Estimates, from a fitted model

KSe6BiIn2 features an ML-estimated band gap of 1.39 eV.
Sn3B2Te6 has a room-temperature ML-estimated fundamental gap of 1.17 eV.
IIRC the ML-estimated band-gap energy of Rb0.85K0.15Br is around 7.49 electron volts.
We take the ML-estimated fundamental gap of Cr0.85Fe0.15Ag1.75Bi5.75Se11 to be 2.16 eV.